# ML estimates for known or invented materials

With ML-PBEsol, we obtain for SrYPd6B (C2/m) an electron-phonon resistivity at 300 K of 13.2 μΩ cm. Calculations on Hf2TiSi3 (P-1) with ML-r2SCAN yield an electron-phonon resistivity at 300 K of 28.1 μΩ cm. With ML-PBEsol, we obtain for La3PrCr8Si8 (I4/mmm) an electron-phonon resistivity at 300 K of 131 μΩ cm. With ML-r2SCAN, we obtain for Nb4Ga2C (C2/m) an electron-phonon resistivity at 300 K of 35.0 μΩ cm. With ML-r2SCAN, we obtain for Y2CoGe (Amm2) an electron-phonon resistivity at 300 K of 105 μΩ cm. With ML-PBEsol, we obtain for Pt3Rh2Pb3 (Cmm2) an electron-phonon resistivity at 300 K of 61 μΩ cm. Calculations on VSnSb (P4/nmm) with ML-r2SCAN yield an electron-phonon resistivity at 300 K of 66 μΩ cm. Calculations on La4FeSi (P-1) with ML-r2SCAN yield an electron-phonon resistivity at 300 K of 264 μΩ cm. With ML-PBEsol, we obtain for ScMg2 (P63/mmc) an electron-phonon resistivity at 300 K of 33.7 μΩ cm. Calculations on SrRuSi3 (I4mm) with ML-r2SCAN yield an electron-phonon resistivity at 300 K of 33.5 μΩ cm. Calculations on HfMn2Cu2AsP2 (Pnma) with ML-r2SCAN yield an electron-phonon resistivity at 300 K of 69 μΩ cm. With ML-r2SCAN, we obtain for W3C2 (P31m) an electron-phonon resistivity at 300 K of 51 μΩ cm. With ML-r2SCAN, we obtain for CdBiAs (P3m1) an electron-phonon resistivity at 300 K of 36.8 μΩ cm. Calculations on Ta7C (C2/m) with ML-r2SCAN yield an electron-phonon resistivity at 300 K of 36.5 μΩ cm. Calculations on Cd4Ti5N4 (P-3m1) with ML-r2SCAN yield an electron-phonon resistivity at 300 K of 23.6 μΩ cm. Calculations on ZrGa10SiGe (C2221) with ML-PBEsol yield an electron-phonon resistivity at 300 K of 26.7 μΩ cm.